compound & space group & case & method & remark & result \\
\hline
film of Ag(001) on Pd2Si(10−11) & - & - & ML-r2SCAN+rVV10 & this method failed a lab check & ideal work of separation (W_sep) 2.15 J/m^2 \\
Tb6Dy9Re5C20 & I4/mmm & - & ML-r2SCAN+rVV10 & - & compression modulus 154 GPa \\
1L Bi2Te3/Cd(0001) & - & - & ML-r2SCAN+rVV10 with HSE06 band edges & this method failed a lab check & Schottky barrier Φn -0.80 eV \\
intermetallic Ba2NiMn & Cm & - & ML-r2SCAN+rVV10 & - & E_form 0.06 eV atom⁻¹ \\
amorphous Fe55Co33P12 & - & - & ML-r²SCAN & a learned potential made the glass; the modulus is about 15% above a fully relaxed glass's & Young modulus 153 GPa \\
Se-Ga-Sb-Te glass (30 at.% Ga, 16 at.% Sb and 7 at.% Te, balance Se) & - & - & ML-r²SCAN & a learned potential made the glass & static dielectric constant 17.3 \\
Pt/Ga2AsP(001) & - & - & ML-r²SCAN & - & interfacial energy σ -0.87 J/m^2 \\
aluminum tantalum lanthanum hafnium oxide glass (Al0.29Ta0.26La0.25Hf0.2O1.86) & - & - & ML-r²SCAN & a learned potential made the glass & static dielectric constant 17.6 \\
HfSn/ZnO(000-1) & - & - & ML-r2SCAN with HSE06 band edges & this method failed a lab check & Schottky barrier Φn 0.19 eV \\
OsSi15B8P8 & C2 & - & ML-r²SCAN & - & effective mass of electrons 0.43 m0 \\
SrMg2As2(0001) [P-3m1]/ZnGa2O4(110) [Fd-3m] & - & - & ML-r2SCAN+rVV10 with HSE06 band edges & - & VBO (SrMg2As2 − ZnGa2O4) 3.30 eV \\
Sc4In5Bi12B15Te4 & R-3m & - & ML-r²SCAN & - & electrical resistivity at 300 K 40.7 μΩ cm \\
1L Bi2Se3/HfN(100) & - & - & ML-r2SCAN+rVV10 with HSE06 band edges & this method failed a lab check & Schottky barrier Φn -0.88 eV \\
Ce8Zr16AsO47 & Immm & - & ML-r2SCANh & without LO-TO splitting & highest optical phonon frequency at Γ 724 cm^-1 \\
Y9Zr6Cr2B6Au16 & P1 & - & ML-r²SCAN & - & estimated Eg 0.00 eV \\
Rb8ZrAgTe6 & Cm & - & ML-r²SCAN & - & compression modulus 12.8 GPa \\
(101) intermetallic HfTaNb surface & I4mm & - & an ML model of the study of adsorption in HSE06+D4 (starting from r2SCAN's structures) & - & HSE06-D4 adsorption energy of OH -2.43 eV \\
ZrOsRuO6 & Amm2 & - & ML-r2SCAN, quasi-harmonic to first order & - & mean linear thermal expansion coefficient at 300 K from r2SCAN 3.7 ×10⁻⁶ K⁻¹ \\
YCl3 (yttrium chloride) & C2/m & - & ML-r2SCAN+rVV10 & without LO-TO splitting & highest optical phonon frequency at Γ 293 cm^-1 \\
strontium zinc arsenide (Sr2Zn2As3) & C2/m & Se_As center & ML-DD-RSH-CAM & further charges may be stable & (0/+1) CTL above the VBM 0.63 eV \\
barium bismuth phosphide (Ba5Bi2P) & C2/m & - & ML-r2SCAN+rVV10 & - & E_form -1.11 eV atom⁻¹ \\
V2Ni6Te3Se3S2 & R3m & (10-14) surface & ML-r²SCAN & - & surface energy σ 0.44 J/m^2 \\
PtSe2O5 & C2/c & C on O's site & ML-HSE & further charges may be stable & (−1/0) CTL above the VBM 1.59 eV \\
yttrium copper sulfide (YCuS2) & P212121 & - & ML-r²SCAN & - & mh* 1.33 m0 \\
LuB12H12 & C2/c & - & ML-HSE & - & estimated Eg 1.36 eV \\
cerium holmium nickel germanide (Ce3Ho3Ni8Ge13) & Cmmm & paired Ni-on-Ce and Ce-on-Ni antisites, charge: 0 & ML-r²SCAN & - & swap energy ΔE_swap for two nearby atoms 3.37 eV \\
intermetallic Zr2NbAl5 & I4/mmm & - & ML-r²SCAN & - & unscreened plasma frequency ωp from the r²SCAN functional 4.15 eV \\
Sr5Sb2O2 & C2/m & - & ML-r2SCAN, averaged at 300 K, over all directions & - & direction-averaged hole mass 0.63 m0 \\
film of Ir(111) on 4H-structured SiC(10−10) & - & - & ML-r2SCAN+rVV10 with HSE06 band edges & - & Schottky barrier Φn 1.94 eV \\
titanium aluminum oxide glass (Ti0.55Al0.45O1.775) & - & - & ML-r²SCAN & a learned potential made the glass & static dielectric constant 18.7 \\
BaNb(PO4)2 & C2/m & - & ML-r2SCAN and HSE06 & - & electronic dielectric constant 2.93 \\
Cs3HI2 & F-43m & - & ML-r2SCAN+rVV10 & - & E_form -1.25 eV atom⁻¹ \\